Surrogate-model predictions (not first-principles results).

ML-DFT (r2SCAN) gives monoclinic Dy16 Fe1 Pm47 (space group Cm) (remark: 4f moments left out) a max. atomic-sphere spin moment m<sub>s</sub> of 2.85 μ_B.